largely disordered La/a-ZrO2 / ML-DFT-r2SCAN (remark: a learned potential made the glass; this method failed a lab check) / Φ_m,eff 3.56 eV
melt-quenched amorphous 56Ta2O5·39Nb2O5·5Lu2O3 / ML-r2SCAN with HSE06's shift (remark: a learned potential made the glass; this method failed a lab check) / estimated optical band gap (Tauc) 4.36 eV